Machine-learning estimates, not calculations

the Cmcm ZrSi₂ (010)/I4/mmm VNi₃ (001) interface was studied in surrogate r2SCAN+rVV10, where its separation work equals 5 J/m². Within surrogate r2SCAN+rVV10, the R3̄m Bi (011̄2)/P6/mmm YCu₅ (0001) interface is found to have a separation work of 2 J/m². I-4 Zr3Te(100) on Pm-3m NdCd(110) was studied in surrogate r2SCAN+rVV10, where its separation work equals 2.3 J/m². Within surrogate r2SCAN+rVV10, the Fm3̄m LuS (100)/P4̄3m Cu₃VSe₄ (110) interface (remark: this method failed a lab check: work of separation) is found to have a separation work of 0.9 J/m². the P4₂/mnm CrO₂ (110)/Fd3̄m NdMg₂ (100) interface was studied in surrogate r2SCAN+rVV10, where its separation work equals 3.6 J/m². the P6₃/mmc Ta₂AlC (0001)/Pm3̄m MgPd (110) interface was studied in surrogate r2SCAN+rVV10, where its separation work equals 3.6 J/m². Within surrogate r2SCAN+rVV10, Pnma NiSi(001) on Pm-3m HoTl(100) is found to have a separation work of 3.4 J/m². the R3̄m Sr₂NI (101̄1)/P3̄m1 HfS₂ (0001) interface was studied in surrogate r2SCAN+rVV10, where its separation work equals 0.3 J/m².